Estimates, from a fitted model

compound | ML-estimated volume per atom [Å^3]
KPuS<sub>7</sub>V<sub>2</sub>, 23.0
Cl<sub>2</sub>H<sub>3</sub>OPPa<sub>5</sub>, 17.27
Na<sub>4</sub>O<sub>15</sub>Sn<sub>2</sub>U<sub>3</sub>, 13.74
UBiSe, 26.8
MnHgSe<sub>4</sub>C<sub>3.76</sub>U<sub>0.24</sub>N<sub>4</sub>, 22.3
U0.4Np0.6CrO4 [Pbcn], 11.75
CdCuU, 20.4
O<sub>3</sub>SrTh, 16.70
As<sub>2</sub>Cs<sub>2</sub>O<sub>10</sub>U, 19.18
Co<sub>8</sub>Cu<sub>4</sub>Th [I4/mmm], 12.79
Hg<sub>2</sub>Pu, 23.5
C<sub>2</sub>Li<sub>2</sub>U, 12.73
KUH3SeO8, 13.76
Cs<sub>2</sub>Te<sub>4</sub>U, 42.1
Pb<sub>2</sub>U, 28.0
ThPt<sub>2</sub>Pb<sub>0.5</sub>Ga<sub>0.5</sub>, 20.5